In place of calculations or measurements, all entries below give a machine-learned model's estimate of what the named method would yield. Some random noise has been added.

For the binding energy (positive = bound) for neutral defects of Fe on Ge's site next to Pt on Ge's site in zinc-blende SiGe (F-43m, an ordered alloy), surrogate HSE06 yields 0.3 eV.
For an overlayer of Bi(0001) on rutile-structured SiO2(110) with 1.43 ML of nitrogen at the buried interface (remark: this method failed a lab check: a work of adhesion's change between two substrates), we find the surrogate r2SCAN+rVV10 relaxed separation work to be 0.3 J/m².
Within surrogate r2SCAN+rVV10, the relaxed separation work for the interface between Pd(001) and rutile-structured TiO2(110) containing chlorine at a coverage of 0.82 ML (remark: this method failed a lab check: a work of adhesion's change between two substrates) comes to 0.42 J/m².
Estimated pair binding energy (isolated defects minus complex) for neutral defects for As on C's site next to interstitial Cu in C (Fd-3m) (surrogate HSE06): about 1.00 eV.
The surrogate HSE06 value of the binding energy (positive if they attract) (between neutral defects) for an O-on-Te substitution paired with interstitial Mo in zinc-blende TeZn is 1.7 eV.
If you need the association energy (positive means attraction) for neutral pair from neutral constituents for Mg on Ge's site next to Zr on Ge's site in zinc-blende SiGe (F-43m, an ordered alloy), surrogate HSE06 gives 1.2 eV.
Surrogate r2SCAN interfacial segregation energy (energy at the preferred interface site, taking the semiconductor interior as zero) for a single zirconium interstitial at the interface of Ru on SiGe(001) (remark: an idealized interface): about -3.2 eV.
Surrogate HSE06 | H on O's site next to interstitial Cl in Cu2O (Pn-3m) | binding energy (positive if they attract) (between neutral defects) | 1.4 eV
Next is the La/Si(111) interface with interstitial zinc (remark: an idealized interface), where surrogate r2SCAN puts the segregation energy (negative when the best interface site is more stable than a site inside the semiconductor) at -2.11 eV.
